Surrogate-model predictions

surrogate r²SCAN+rVV10 run on Si(110) (Fd3̄m)/InSe(0001) (R3m) junction finished: work of separation = 0.6 J/m²
surrogate r²SCAN+rVV10 run on Pm-3m YbHg(111) on I4/mmm WSi2(110) finished: work of separation = 2.3 J/m²
surrogate r²SCAN+rVV10 run on SnF₃(100) (Fm3̄m)/MgH₂(110) (P4₂/mnm) junction finished: work of separation = 0.8 J/m²
surrogate r²SCAN+rVV10 run on RuSe₂(100) (Pa3̄)/AgAlSe₂(101) (I4̄2d) junction finished: work of separation = 0.7 J/m²
surrogate r²SCAN+rVV10 run on Sr(001) on Re-ended ReB2(0001) (rhenium diboride structure) (remark: this method has passed no lab check, and failed one on pairs that react) finished: work of separation = 1.9 J/m²
surrogate r²SCAN+rVV10 run on P63/mmc Ta2AlC(0001) on I4/mcm Zr2Ni(211) finished: work of separation = 4.6 J/m²
surrogate r²SCAN+rVV10 run on Mn₂Au(001) (I4/mmm)/Co₂FeSi(110) (Fm3̄m) junction finished: work of separation = 3.7 J/m²
surrogate r²SCAN+rVV10 run on TaSb₂(101̄) (C2/m)/InBO₃(101̄4) (R3̄c) junction (remark: this method failed a lab check: work of separation) finished: work of separation = 0.9 J/m²